Estimated by a model fitted to DFT

ML-predicted r2SCAN+rVV10 predicts that Na(110) on V-ended V3Si(111) (A15 structure) (remark: this method has passed no lab check, and failed one on pairs that react) has a reversible work per unit area to separate the interface into two free surfaces of 1.3 J m⁻². ML-predicted r2SCAN+rVV10 predicts that Fd-3m YPt2(110) on P4/mmm MnIr(110) has a work per unit area to separate the interface into two free surfaces of 3.62 J m⁻². ML-predicted r2SCAN+rVV10 gives K3P(0001) with a Ta(110) overlayer (remark: this method failed a lab check: work of separation) a work per unit area to separate the interface into two free surfaces of 0.55 J m⁻². ML-predicted r2SCAN+rVV10 gives Fm-3m NbN(100) on Fm-3m CsF(100) (remark: this method failed a lab check: work of separation) a work per unit area to separate the interface into two free surfaces of 0.5 J m⁻².